Values estimated by a neural network for materials that may not exist (not simulated directly).

Compound, Symmetry, Functional, Remark, Result
In4IrSc5, "I4/mcm, #140", ML-DFT (r2SCAN), -, plasma frequency 2.70 eV
Ba8Hf6Sn3Ge29Au6, "P4/mmm, #123", ML-DFT (r2SCAN), -, plasma frequency 2.99 eV
amorphous Si87Y13 oxide, -, ML-DFT (r2SCAN), a learned potential made the glass, formation energy -3.01 eV/atom
a-Ge0.59Si0.21Ti0.2O2, -, ML-r2SCAN+rVV10, a learned potential made the glass, Young's modulus 50.7 GPa